Formula	Functional	Remark	Work of separation [J/m²]
cubic Cr3Si (100)/orthorhombic SrIn2O4 (001) stack	ML-r²SCAN+rVV10	this method failed a lab check	2.5
orthorhombic Sr2GeSe4 (010)/cubic Ca3SnO (110) stack	ML-r²SCAN+rVV10	this method failed a lab check	1.3
cubic NaI (100)/hexagonal CrSi2 (10-10) stack	ML-r²SCAN+rVV10	this method failed a lab check	0.8
cubic GaN (110)/trigonal Si3N4 (10-10) stack	ML-r²SCAN+rVV10	this method failed a lab check	2.5
cubic HfMo2 (100)/tetragonal BaAl2Te4 (100) stack	ML-r²SCAN+rVV10	this method failed a lab check	2.0
cubic LiZnN (110)/orthorhombic HfSi (110) stack	ML-r²SCAN+rVV10	this method failed a lab check	2.4
cubic NiAl (110)/hexagonal MoSe2 (0001) stack	ML-r²SCAN+rVV10	this method failed a lab check	0.6
tetragonal Hf3Si2 (100)/cubic C (110) stack, coincidence cell 2	ML-r²SCAN+rVV10	this method failed a lab check	4.4
monoclinic CuAl (001)/cubic La2Sn2O7 (100) stack	ML-r²SCAN+rVV10	this method failed a lab check	2.5
tetragonal CdZnTe2 (100) [zincblende (110)]/rhombohedral GeSb2Te4 (0001) stack	ML-r²SCAN+rVV10	this method failed a lab check	0.2
I-42d CaGeN2(001) on Fm-3m YP(100)	ML-r²SCAN+rVV10	this method failed a lab check	1.6
cubic YSb (100)/TiO2 (112) [I41/amd] stack	ML-r²SCAN+rVV10	this method failed a lab check	0.8
trigonal TiS2 (0001)/hexagonal CaP (10-10) stack	ML-r²SCAN+rVV10	this method failed a lab check	1.2
cubic NiSi2 (110)/orthorhombic BaCO3 (101) stack	ML-r²SCAN+rVV10	this method failed a lab check	0.5
R-3 NaBiO3(0001) on Fm-3m Pd(111)	ML-r²SCAN+rVV10	this method failed a lab check	1.3
P-4m2 InGaP2(100) [zincblende (110)] on P-3m1 ZrS2(0001)	ML-r²SCAN+rVV10	this method failed a lab check	0.3
orthorhombic ZrSi (010)/rhombohedral Ga2O3 (01-12) stack	ML-r²SCAN+rVV10	this method failed a lab check	1.8
P42/mnm GeO2(101) on I4/mmm Bi2O2Te(101)	ML-r²SCAN+rVV10	this method failed a lab check	0.5
orthorhombic SiS2 (010)/cubic NaH (100) stack	ML-r²SCAN+rVV10	this method failed a lab check	0.1
Pnma NiGe(101) on Im-3m Mo(110)	ML-r²SCAN+rVV10	this method failed a lab check	4.0
rhombohedral Al2O3 (01-12)/monoclinic Ag2ZnSiO4 (010) stack	ML-r²SCAN+rVV10	this method failed a lab check	1.4
Fm-3m Li2Se(110) on C2/m As2Te3(001)	ML-r²SCAN+rVV10	this method failed a lab check	0.3
tetragonal TaO2 (100)/HfO2 (110) [Pca21] stack, coincidence cell 3	ML-r²SCAN+rVV10	this method failed a lab check	2.0
cubic Li (110)/MnSi2 (110) [Fm-3m] stack	ML-r²SCAN+rVV10	this method failed a lab check	2.1
cubic YMg (100)/tetragonal CaGeN2 (110) stack	ML-r²SCAN+rVV10	this method failed a lab check	2.8
orthorhombic Mo2C (101)/cubic MgCu2 (111) stack, coincidence cell 4	ML-r²SCAN+rVV10	this method failed a lab check	3.5
tetragonal AuBr (001)/tetragonal Cu2CdGeSe4 (001) stack	ML-r²SCAN+rVV10	this method failed a lab check	0.3
cubic ZnS (110)/GaInN2 (100) [Pmc21] [wurtzite (11-20)] stack	ML-r²SCAN+rVV10	this method failed a lab check	0.9
cubic TiN (100)/tetragonal TlInTe2 (110) stack	ML-r²SCAN+rVV10	this method failed a lab check	0.4
cubic NaF (100)/tetragonal MgGeP2 (001) stack	ML-r²SCAN+rVV10	this method failed a lab check	0.3
P63/m Ti3Se4(10-10) on P63/mmc MoSe2(0001)	ML-r²SCAN+rVV10	this method failed a lab check	0.6
cubic CoSi2 (110)/tetragonal GdVO4 (110) stack	ML-r²SCAN+rVV10	this method failed a lab check	1.0